A machine-learned model estimated all of the following values to approximate the stated functional; they are not calculations or measurements. Some random noise has been added.

The estimated HSE06 result for the binding energy (separated minus paired, all defects neutral) of silicon containing Au at an interstitial site and an extra Ta atom between lattice sites as nearest neighbours is 0.8 eV.
The estimated HSE06 prediction for the neutral-pair binding energy (positive when the pair is more stable than its separate neutral parts) of an extra Ta atom between lattice sites next to O on the Si sublattice in SiGe, ordered as zinc blende (the real alloy is random) is 3.1 eV.
For one O atom in an interstitial position and one Al atom in place of a host Si atom on neighbouring sites in Si, the binding energy (cost of moving the two defects far apart, all species neutral) at the estimated HSE06 level of theory is 0.1 eV.
The estimated HSE06 value of the defect-pair binding energy (all species neutral, positive for attraction) for Ge containing Re substituting for Ge and the Ni_Ge substitutional defect as nearest neighbours is about 0.4 eV.
The value we adopt for the estimated HSE06 pairing energy (isolated neutral defects minus neutral pair, positive if bound) of one Ca atom in place of a host Ge atom as a nearest neighbour of Zn occupying one Ge site in Ge is 1.6 eV.
Checked the estimated HSE06 binding energy (neutral pair relative to its separate neutral parts, positive if bound) for the first-neighbour pair formed by Ag at an interstitial site and a single Re atom replacing Si in SiGe, ordered as zinc blende (the real alloy is random) and got 1.6 eV.
Estimated total binding energy (neutral cluster relative to all its separate neutral parts, positive if bound) for a cluster of one B and three In substituted next to a vacancy in Si (estimated HSE06): 5.79 eV.
Estimated HSE06 puts the interstitial-to-cluster binding energy for the defect in Ge (Fd-3m) made by adding the S interstitial to the vacancy-dopant cluster TeV (remark: all defects neutral) at about 2.79 eV.
With exchange and correlation described by estimated HSE06, the pairing energy (isolated neutral defects minus neutral pair, positive if bound) for Cl occupying one Ge site adjacent to Hf on a host lattice site in germanium is 2.31 eV.
Note on a complex of Co substituting for Ge and Mg substituting for Si at nearest-neighbour separation in SiGe, ordered as zinc blende (the real alloy is random): neutral-pair binding energy with estimated HSE06 is about 1.2 eV.
In estimated HSE06, the defect-defect binding energy associated with SiGe (F-43m) with Sn occupying one Si site sitting right next to an interstitial Ni atom (remark: all defects neutral) is -0.1 eV.
Checked the estimated HSE06 neutral-interstitial binding energy for the defect in silicon made by adding one B atom in an interstitial position to a vacancy with two In on neighbouring lattice sites and got about 4.54 eV.
Density functional theory with estimated HSE06 puts the pair dissociation energy (energy needed to split the neutral pair into isolated neutral defects) for one Mo atom in an interstitial position and a substitutional H atom in adjacent positions in the Si (Fd-3m) lattice at 2.5 eV.
The short answer is that the estimated HSE06 overall binding energy for a single As3BV defect in Ge (Fd-3m) (remark: all defects neutral) is 4.95 eV.
